Surrogate-model predictions for materials that may not exist.

With ML-r2SCAN, we obtain for MgZr2Th [P4mm] a mean interband ε2 from 800 to 2500 nm of 57.0. With ML-r2SCAN, we obtain for ScSi3Co4 [P4/mmm, no. 123] a mean interband ε2 from 800 to 2500 nm of 26.1. Calculations on Rh3MoS8 [C2/m, no. 12] with ML-r2SCAN+rVV10 yield a mean interband ε2 from 800 to 2500 nm of 13.4. Calculations on In2Ag2Ba [C2/m, no. 12] with ML-r2SCAN yield a mean interband ε2 from 800 to 2500 nm of 30.0. Calculations on Ni4Sc3Y4Ge [P-6, no. 174] with ML-r2SCAN yield a mean interband ε2 from 800 to 2500 nm of 35.8. Calculations on PbV2SbO8 [C2/m] with ML-r2SCAN+U yield a mean interband ε2 from 800 to 2500 nm of 0.5. Calculations on Al3IrOs [Cmcm, no. 63] with ML-r2SCAN yield a mean interband ε2 from 800 to 2500 nm of 14.2. With ML-r2SCAN, we obtain for Ca4ZrGeRu2Au3 [P4mm, no. 99] a mean interband ε2 from 800 to 2500 nm of 30.3. With ML-r2SCAN, we obtain for PtAg2Al8Mg2 [Pbam, no. 55] a mean interband ε2 from 800 to 2500 nm of 50.5. Calculations on Tm4SiAs2S [P2/m, no. 10] with ML-r2SCAN yield a mean interband ε2 from 800 to 2500 nm of 12.7. Calculations on MgPtNiSb [P4322, no. 95] with ML-r2SCAN yield a mean interband ε2 from 800 to 2500 nm of 23.0. Calculations on AlIn4Mg3Sr2 [Amm2, no. 38] with ML-r2SCAN yield a mean interband ε2 from 800 to 2500 nm of 29.5.